Estimated by a model fitted to DFT

Pbcn W2C(111) on Pnma NiSi(011); ML-predicted r2SCAN+rVV10; ideal work of separation (W_sep): 3.9 J/m²
Mo-terminated Mo3Si(001) (A15 structure)/Ir(111) interface; ML-predicted r2SCAN+rVV10 (remark: this method has passed no lab check, and failed one on pairs that react); separation work: 4.3 J/m²
tetragonal HfH2(101) with a hexagonal Zr2InN(10-10) overlayer; ML-predicted r2SCAN+rVV10; ideal work of separation (W_sep): 1.4 J/m²
hexagonal WN(10-10) with a cubic Ta(110) overlayer; ML-predicted r2SCAN+rVV10; ideal work of separation (W_sep): 4.1 J/m²